compound; symmetry; theory; zero-point energy correction [meV/atom]
Ag4MnTe4; I-42m; ML-r²SCAN+rVV10; 18.0
CoCuPtF8; P312; ML-r²SCAN+U; 52.5
CoRh2Se4; Fd-3m; ML-DFT (r2SCAN); 33.5
Ba2CaMgB2F14; C2/c; ML-DFT (r2SCAN); 66.2
SrLa2Te4; Imma; ML-r²SCAN+rVV10; 17.7
Hf3Co2Sn3; Cmcm; ML-DFT (r2SCAN); 25.9
KGaO2; R-3c; ML-DFT (r2SCAN); 57.3
YCoTeO6; C2/c; ML-r²SCAN+U; 76
Co2(SO4)3; R-3c; ML-r²SCAN+U; 94
Li2S2; P-62m; ML-r²SCAN+rVV10; 45.3
La3HgO2S3; Pnma; ML-DFT (r2SCAN); 36.0
WAs; Pmmm; ML-DFT (r2SCAN); 32.6